Rough figures, taken from calculations and perturbed at random

{"compound": "alpha-Al2O3", "system": "Cl_{O}–La_{Al} pair", "method": "approximate HSE06", "pairing energy (neutral defects, isolated defects minus complex) [eV]": 0.44}
{"compound": "wurtzite GaN", "system": "As_{N}–Li_{Ga} pair", "method": "approximate HSE06", "remark": "As_N–Li_Ga can rearrange into a lower defect", "pairing energy (Fermi level in the middle of the gap, isolated defects minus complex) [eV]": 0.89}
{"compound": "rutile SnO2", "space_group": "P42/mnm", "system": "Al on Sn's site next to Al on Sn's site", "method": "approximate HSE06", "pairing energy (Fermi level at the conduction band minimum, isolated defects minus complex) [eV]": -0.25}
{"compound": "fcc Au", "system": "migration of the Sn_{Au}–Va_{Au} pair", "method": "approximate r²SCAN", "migration barrier for 3D percolation [eV]": 0.6}
{"compound": "zinc-blende GaAs", "system": "migration of the Zr_{Ga}–Va_{Ga} pair, q = -2", "method": "approximate r²SCAN", "migration barrier for 3D percolation [eV]": 2.06}
{"compound": "ferroelectric orthorhombic HfO2", "system": "Mg_{Hf}–N_{O} pair", "method": "approximate HSE06", "remark": "the host may rearrange around Mg_Hf–N_O(0); Mg_Hf–N_O(-1) has rearranged away from the named sites; the host may rearrange around Mg_Hf–N_O(-1)", "(-/0) defect level above the top of the valence band [eV]": 1.72}
{"compound": "4H-SiC", "space_group": "P63mc", "system": "Al on Si's site next to B on C's site", "method": "approximate HSE06", "pairing energy (Al_{Si}^- + B_{C}^0 ⇌ (Al_{Si}-B_{C})^-, isolated defects minus complex) [eV]": 0.39}
{"compound": "c-Si", "system": "Bi_{Si}–C_{Si} pair", "method": "approximate HSE06", "pairing energy (Bi_{Si}^+ + C_{Si}^0 ⇌ (Bi_{Si}-C_{Si})^+, isolated defects minus complex) [eV]": -0.05}
{"compound": "ordered Hf0.5Zr0.5O2", "space_group": "Pc", "system": "La_{Zr}–Y_{Zr} pair, an ordered alloy", "method": "approximate HSE06", "pairing energy (La_{Zr}^- + Y_{Zr}^- ⇌ (La_{Zr}-Y_{Zr})^2-, isolated defects minus complex) [eV]": -0.12}
{"compound": "C", "space_group": "Fd-3m", "system": "Be_{C}–Va_{C} pair", "method": "approximate HSE06", "(0/+) defect level above the top of the valence band [eV]": -0.29}
{"compound": "beta-Si3N4", "system": "C_{Si}–Ti_{Si} pair", "method": "approximate HSE06", "pairing energy (C_{Si}^0 + Ti_{Si}^- ⇌ (C_{Si}-Ti_{Si})^-, isolated defects minus complex) [eV]": 0.54}
{"compound": "MgO", "space_group": "Fm-3m", "system": "Ga_{Mg}–Na_{Mg} pair", "method": "approximate HSE06", "pairing energy (Ga_{Mg}^- + Na_{Mg}^- ⇌ (Ga_{Mg}-Na_{Mg})^2-, isolated defects minus complex) [eV]": -0.47}